Machine-learning estimates for known or invented materials

Rh₁₆Ru₁₉Co₁₈Zn₂₇ (space group Amm2) by ML-r2SCAN meta-GGA -> ΔHf -0.09 eV per atom
Cs₂Ge₂S₅ (space group C2/c) by ML-r2SCAN+rVV10 -> ΔHf -0.95 eV per atom
TbNb₂Al₄ (space group Pm) by ML-r2SCAN meta-GGA -> ΔHf -0.43 eV per atom
Pd₂PtSn₂ (space group Pbam) by ML-r2SCAN meta-GGA -> ΔHf -0.49 eV per atom
Ca₂MoO₄ (space group Pbca) by ML-HSE06 hybrid DFT -> ΔHf -2.61 eV per atom
AgBi₂PdO₆ (space group R3) by ML-r2SCAN meta-GGA -> ΔHf -0.78 eV per atom
Li₅MnI₈ (space group Cmmm) by ML-r2SCAN+U+rVV10 -> ΔHf -1.11 eV per atom
La4Hf9Ge7Pt3C3 (space group P-1) by ML-r2SCAN meta-GGA -> ΔHf -0.94 eV per atom
Nb3MgFe2 (space group P63/mmc) by ML-r2SCAN meta-GGA -> ΔHf 0.16 eV per atom
Sm₂Hf₂Fe₂Sb₈Te₃ (space group R3m) by ML-r2SCAN meta-GGA -> ΔHf -0.57 eV per atom
Pb13H18Mo2OS (space group Cc) by ML-r2SCAN+rVV10 -> ΔHf -0.06 eV per atom
Sr23BeCuSn4O38 (space group P6322) by ML-r2SCAN0 -> ΔHf -2.63 eV per atom